Crystal; Symmetry; Method; Plasma energy [eV]
tetragonal Cu1 Ge1 Hf1 Pt10 V3; P4/mmm, #123; ML-r²SCAN; 3.08